ML estimates for materials that may not exist (not first-principles results).

When 1L PbI₂ in contact with NbSe₂ is calculated with ML-r2SCAN+rVV10 with HSE06 band edges (remark: this method failed a lab check), the electron barrier height is 1.51 eV.

We ran ML-r2SCAN+rVV10 with HSE06 band edges on monolayer WSSe (S side down) on VTe2 (remark: this method failed a lab check) and found that its electron barrier height is 0.84 eV.